Surrogate-model predictions

Task: estimate the surrogate HSE06 result for W incorporated on the Hf sublattice complexed with the Fe interstitial in ferroelectric orthorhombic hafnium(IV) oxide (remark: shallow levels aren't counted).
Answer: transition level above valence band (+6/+5) 0.69 eV

Q: What does ML-predicted HSE06 give for Al incorporated on the Zr sublattice complexed with Mg incorporated on the Zr sublattice in hafnium zirconate (HfZrO<sub>4</sub>) in Pc (ordered alloy phase) (remark: shallow levels aren't counted)?
A: The transition level above valence band (-1/-3) is 1.74 eV.

Q: What does ML-predicted HSE06 give for O on N's site next to interstitial Be in wurtzite GaN in P63mc (remark: shallow levels aren't counted)?
A: The transition level above valence band (+3/+1) is 2.56 eV.

Q: What does ML-estimated HSE06 give for Na on In's site next to Nb on In's site in bixbyite In2O3 in Ia-3 (remark: shallow levels aren't counted)?
A: The transition level above valence band (+2/+1) is 0.13 eV.

Q: What does ML-HSE06 give for an O vacancy defect complexed with the K interstitial in monoclinic zirconium(IV) oxide in P2<sub>1</sub>/c (remark: shallow levels aren't counted)?
A: The transition level above valence band (0/-1) is 5.03 eV.

Q: What does ML-estimated HSE06 give for Mo incorporated on the Ti sublattice complexed with a Ti vacancy defect in anatase (titanium(IV) oxide) (remark: shallow levels aren't counted)?
A: The transition level above valence band (-2/-3) is 3.47 eV.

Task: estimate the ML-HSE06 result for F on O's site next to Sn on Al's site in theta-Al2O3 in C2/m (remark: shallow levels aren't counted).
Answer: transition level above valence band (0/-2) 6.15 eV

Q: What does ML-estimated HSE06 give for In incorporated on the Si sublattice complexed with the Cu interstitial in disilicon dinitride oxide (Si<sub>2</sub>N<sub>2</sub>O) in Cmc2<sub>1</sub> (remark: shallow levels aren't counted)?
A: The transition level above valence band (+1/0) is 1.43 eV.

Q: What does ML-HSE06 give for O incorporated on the Si sublattice complexed with Ru incorporated on the C sublattice in 3C-carborundum in F-43m (remark: shallow levels aren't counted)?
A: The transition level above valence band (+4/+2) is 0.61 eV.

Q: What does ML-predicted HSE06 give for Ga on Si's site next to Pd on Si's site in diamond cubic Si in Fd-3m (remark: shallow levels aren't counted)?
A: The transition level above valence band (0/-1) is 0.78 eV.